Estimates, from a fitted model

For each compound: ML-estimated C_12 [GPa]; ML-estimated bulk modulus [GPa]; ML-estimated enthalpy of formation ΔH_f [eV/atom]
Zr0.92Te0.08O0.94: 113, 182, -2.9
Ti(WO4)2: 74, 79, -2.5
SrNd3As3O13: 76, 116, -2.8
K3Zn2I4Br3: 9.5, 12.9, -1.4
Mo3As6.57Te0.43: 84, 147, -0.29
PtTa2: 178, 269, -0.44
CrCoCu: 127, 164, 0.09
cubic ZrC0.188O0.752 (Fm-3m, #225): 111, 208, -2.6
NdSbO4 (neodymium orthoantimonate): 79, 145, -2.7
Mg2.82Tb0.18As2: 39.0, 55, -0.8
Pd3Si: 153, 181, -0.62
AgH (silver monohydride): 61, 55, 0.19
HPt2: 206, 238, 0.07
Ni0.19Fe1.122Ru1.683O4: 168, 206, -1.3
Ni0.36Pd0.64: 132, 184, -0.04
CeMnIn5: 36.9, 66, -0.31
TiNi1.024Sn0.75Si0.25: 84, 134, -0.63
Mg0.08Al1.97Zn0.74Ga0.02Fe0.18O4: 170, 212, -3.1
Tb3YNb2B8C7: 123, 159, -0.59
Sr0.01Ca0.99H2O2: 31.0, 33.2, -2.1
Nb3B3Au4O18: 63, 81, -1.8
Al0.8Co6.32Mo0.0704W0.8096: 167, 209, -0.09
Ga0.06Fe0.94: 115, 154, -0.01
ZnAu4: 132, 145, -0.11